These calculated values have been blurred a little, so none is exact

Q: What does approximate HSE06 give for Mg on Hf's site next to Ta on Hf's site in HfO2 (Pca21) (remark: some electrons of Mg_Hf–Ta_Hf(-7) may be the host's own; Mg_Hf–Ta_Hf(-7) may not be converged; some electrons of Ta_Hf(-5) may be the host's own; Ta_Hf(-5) may not be converged)?
A: The binding energy (Fermi level at the conduction band's bottom) is -1.26 eV.